Surrogate-model predictions

Compound, Functional, Remark, Work of separation [J/m²]
D8m W5Si3 (110)/body-centered cubic Nb (110), estimated r2SCAN+rVV10, -, 4.7
interface between Hf (0001) and NbN (001), estimated r2SCAN+rVV10, "this method has passed no lab check, and failed one on pairs that react", 3.1
Fm-3m Cs2TeCl6(100) on R-3 BaSnF6(10-10), estimated r2SCAN+rVV10, -, 0.3
hexagonal NdGa2 (0001)/trigonal Ti3O (0001), estimated r2SCAN+rVV10, -, 3.1